ML estimates (not first-principles results):

- hexagonal LaBr$_{3}$(10$\bar{1}$1) contacted by tetragonal CoGa$_{3}$(001): ML-r2SCAN+rVV10 with HSE06 band edges (remark: this method failed a lab check) electron barrier 1.4 eV
- (101)-oriented monoclinic Ag$_{2}$RbH$_{4}$ surface (P2$_{1}$/m): ML-r²SCAN work function 3.2 eV
- (210)-oriented cubic PtAc surface (Pm$\bar{3}$m): ML-r²SCAN surface energy 0.8 J/m2
- body-centered tetragonal In, dilute-limit Ir incorporation: ML-r²SCAN heat of solution from its element 0.8 eV
- Rh$_{3}$Se$_{8}$/c-BN(001) metal-semiconductor junction: ML-r2SCAN with HSE06 band edges (remark: this method failed a lab check) electron barrier 3.7 eV
- (110)-oriented cubic Be$_{3}$P$_{2}$ surface (P2$_{1}$3), from the bulk band edges: ML-HSE06 ionization energy 5.5 eV
- (20$\bar{1}$)-oriented monoclinic TaNdBa$_{2}$O$_{6}$ surface (C2/m): ML-r²SCAN surface energy 1.1 J/m2
- monoclinic ZrHg$_{3}$Se$_{2}$Cl$_{6}$ (P2$_{1}$/c): ML-r2SCAN and r2SCAN+rVV10 electronic permittivity 4.6
- rhombohedral Ga$_{3}$Sc$_{3}$Y$_{6}$Sb$_{2}$As (R$\bar{3}$m): ML-r²SCAN bulk modulus 68 GPa
- non-crystalline Si$_{0.73}$Ta$_{0.27}$O$_{1.801}$N$_{0.223}$: ML-r2SCAN+rVV10 (remark: a learned potential made the glass) Young's modulus 80 GPa
- MnP2O6 (Pbca): ML-r2SCAN+U hole mass 17 m_e
- cubic ZrOS(110) covered by tetragonal ZrO$_{2}$(100): ML-r2SCAN+rVV10 (remark: this method failed a lab check) work of separation 1.9 J/m²
- monoclinic TiScO$_{4}$ (P2$_{1}$/c): ML-r²SCAN hole mass 2.3 m_e
- CSnO4 (I41/a), C vacancy: ML-r2SCAN with HSE06 band edges (remark: further charges may be stable) transition level above valence band (+1/0) 2.0 eV
- crystalline V$_{3}$ZnN$_{4}$ electrode on amorphous HfO$_{2}$: ML-r²SCAN (remark: a learned potential made the glass) unrelaxed work of separation 1.6 J/m²
- tetragonal ZnYAsO (P4/nmm), arsenic-site vacancy (VAs), growth conditions giving the lowest defect formation energy: ML-r2SCAN with HSE06 band edges (remark: further charges may be stable) formation energy with Fermi level in mid gap 1.5 eV
- a-Zr$_{60}$P$_{30}$Ir$_{7}$Si$_{3}$: ML-r²SCAN (remark: a learned potential made the glass) formation energy -1.0 eV/atom
- orthorhombic GaMg$_{3}$N (Cmcm), neutral nitrogen-site vacancy (VN), under nitrogen-rich conditions: ML-r²SCAN defect formation energy 2.9 eV
- PdSn/6H-SiC(000$\bar{1}$) metal-semiconductor junction: ML-r2SCAN with HSE06 band edges (remark: this method failed a lab check) electron barrier 1.2 eV
- monoclinic CaBe$_{2}$Ba$_{3}$Te$_{6}$ (C2/m): ML-r2SCAN+rVV10 mean electron mass 0.5 m_e
- triclinic Ir$_{6}$Ga$_{17}$BiO$_{36}$ (P1): ML-r2SCANh estimated band gap 2.2 eV
- K2BaScNb3Sb3O20 (P-6m2): ML-HSE06 estimated band gap 0.0 eV
- orthorhombic SnZnBaS$_{4}$ (Fdd2), tin-site niobium (NbSn): ML-r2SCAN+rVV10 with HSE06 band edges (remark: further charges may be stable) transition level above valence band (+1/0) 2.1 eV
- calcium in copper at 650 K: ML-r²SCAN free energy of segregation to grain boundaries -1.4 eV
- non-crystalline 43.3SiO$_{2}$-39.8GeO$_{2}$-8.8Al$_{2}$O$_{3}$-8.2Ta$_{2}$O$_{5}$ (mol%): ML-r2SCAN+rVV10 (remark: a learned potential made the glass) formation energy -2.6 eV/atom
- triclinic WTl$_{7}$Y$_{3}$N$_{12}$ (P$\bar{1}$): ML-r²SCAN hole mass 1.4 m_e
- Rh(111)/ZrO$_{2}$(111) (baddeleyite type) interface: ML-r2SCAN+rVV10 with HSE06 band edges electron barrier 1.9 eV
- non-crystalline Si$_{0.73}$Mg$_{0.23}$Y$_{0.04}$O$_{0.968}$N$_{0.521}$: ML-r²SCAN (remark: a learned potential made the glass) estimated gap with tail states 3.5 eV
- tetragonal CdP$_{2}$ (P4$_{3}$2$_{1}$2), phosphorus-site boron (BP): ML-HSE06 (remark: further charges may be stable) transition level above valence band (+1/0) 0.3 eV
- trigonal AgNi$_{2}$Ga (P3m1): ML-r²SCAN phonon-limited resistivity at 300 K 7 μΩ cm
- amorphous Co88B12 oxide: ML-r2SCAN+rVV10 (remark: a learned potential made the glass) density 5.2 g/cm³
- P2/c InNbO4(010) on P41212 SiO2(101): ML-r2SCAN+rVV10 (remark: this method failed a lab check) work of separation 2.1 J/m²